These calculated values have been blurred a little, so none is exact

The silicon–silicon complex (Si_Hf–Si_Hf) in Hf1 O2 (No. 29) was studied in approximate HSE06, where its association energy (n-type limit, EF = Ec, positive if bound) equals 0.13 eV. The beryllium–chlorine complex (Be_Ga–Cl_O) in beta-Ga2O3 (No. 12) was studied in approximate HSE06, where its association energy ((Be_Ga-Cl_O)^{•} formed from Be_Ga^{×} + Cl_O^{•}, positive if bound) equals 0.7 eV. Within approximate HSE06, Al on C's site next to interstitial C in C (Fd-3m) (remark: the host may rearrange around Al_C–C_i(-3)) is found to have an association energy ((Al_C-C_i)′′′ formed from Al_C′ + C_i′′, positive if bound) of 2.8 eV. The aluminum–tantalum complex (Al_Sn–Ta_Sn) in tetragonal rutile SnO2 was studied in approximate HSE06, where its association energy ((Al_Sn-Ta_Sn)^{•} formed from Al_Sn^{×} + Ta_Sn^{•}, positive if bound) equals 0.15 eV. F on O's site next to a vacancy of O in hexagonal La2O3 (P-3m1) was studied in approximate HSE06, where its transition level ε(3+/2+) measured from the VBM equals 3.48 eV. Within approximate HSE06, C on B's site next to S on N's site in BN (F-43m) (remark: C_B–S_N(-2) can rearrange into a lower defect; C_B–S_N(-2) has rearranged away from the named sites; C_B–S_N can rearrange into a lower defect) is found to have an association energy ((C_B-S_N)′′ formed from C_B′ + S_N^{•} + 2 e⁻, positive if bound) of 1.6 eV. Ge on Al's site next to O on N's site in wurtzite AlN (P63mc) was studied in approximate HSE06, where its transition level ε(2+/0) measured from the VBM equals 3.15 eV. The carbon–yttrium complex (C_O–Y_Al) in sapphire (Al2O3) was studied in approximate HSE06 (remark: the host may rearrange around C_O–Y_Al(+2)), where its transition level ε(3+/2+) measured from the VBM equals 2.45 eV. An oxygen monovacancy (V_O) in zircon-type ZrSiO4 was studied in approximate HSE06, where its transition level ε(0/-) measured from the VBM equals 6.02 eV. Within approximate HSE06, Mg on Ga's site next to Sc on Ga's site in wurtzite GaN (P63mc) is found to have an association energy (neutral pair from neutral constituents, positive if bound) of -0.18 eV. Li_i migration in ordered zinc-blende InGaAs2 (No. 115) (+1 charge state) was studied in approximate HSE06, where its barrier to migration along the (0 0 1) plane equals 0.59 eV. Substitutional nitrogen on the oxygen site (N_O) in rutile GeO2 was studied in approximate HSE06, where its transition level ε(0/-) measured from the VBM equals 2.58 eV. The indium–vacancy complex (In_Cd–V_Cd) in sphalerite-type CdTe was studied in approximate HSE06, where its transition level ε(+/-) measured from the VBM equals 0.79 eV. Within approximate r2SCAN, Fe_i migration in α-quartz SiO2 (No. 154) (+1 charge state, unpaired electrons: 3) is found to have a migration energy barrier along the [0 0 1] direction of 0.75 eV. The strontium–titanium complex (Sr_Hf–Ti_Hf) in Hf1 O4 Zr1 (No. 7) (an ordered alloy) was studied in approximate HSE06, where its association energy ((Sr_Hf-Ti_Hf)′′′ formed from Sr_Hf′′ + Ti_Hf′, positive if bound) equals -0.22 eV. Within approximate HSE06, the oxygen–vacancy complex (O_F–V_Ca) in Ca1 F2 (No. 225) (remark: O_F–v_Ca(+1) can rearrange into a lower defect; the host may rearrange around O_F–v_Ca(+1); O_F–v_Ca can rearrange into a lower defect; the host may rearrange around O_F(+1); the host may rearrange around v_Ca(0)) is found to have an association energy ((O_F-V_Ca)^{•} formed from O_F^{•} + V_Ca^{×}, positive if bound) of 3.08 eV. Na migration by the interstitial mechanism in MgO (Fm-3m) (rock-salt, charge +1) was studied in approximate HSE06, where its 3D migration barrier equals 0.87 eV. Within approximate HSE06, the phosphorus–phosphorus complex (P_Si–P_Si) in diamond cubic Si (No. 227) is found to have an association energy ((P_Si-P_Si)^{×} formed from P_Si^{•} + P_Si^{•} + 2 e⁻, positive if bound) of 0.18 eV. The oxygen–silicon complex (O_As–Si_Al) in B3 AlAs was studied in approximate HSE06, where its association energy ((O_As-Si_Al)^{•} formed from O_As^{×} + Si_Al^{•}, positive if bound) equals 0.1 eV. The arsenic–nitrogen complex (As_Si–N_i) in 4H-SiC was studied in approximate HSE06 (remark: N_i can rearrange into a lower defect), where its association energy (neutral pair from neutral constituents, positive if bound) equals 1.05 eV. Within approximate r2SCAN, nickel-vacancy-assisted migration of nickel-site platinum in orthorhombic NiSi (No. 62) is found to have a migration energy barrier along the [0 1 0] direction of 2.45 eV. C on O's site next to interstitial F in bixbyite In2O3 (Ia-3) was studied in approximate HSE06 (remark: C_O–F_i(+3) can rearrange into a lower defect; C_O–F_i(+3) may not be converged; C_O(+6) may not be converged; F_i can rearrange into a lower defect), where its association energy (EF = Ev + Eg/2, positive if bound) equals 0.93 eV. Pt migration by the interstitial mechanism in Sc2O3 (Ia-3) (bixbyite, charge +2) was studied in approximate r2SCAN, where its 3D migration barrier equals 1.38 eV. The silicon–yttrium complex (Si_Hf–Y_Hf) in Hf1 O4 Si1 (No. 141) was studied in approximate HSE06, where its association energy ((Si_Hf-Y_Hf)′ formed from Si_Hf^{×} + Y_Hf′, positive if bound) equals 0.14 eV.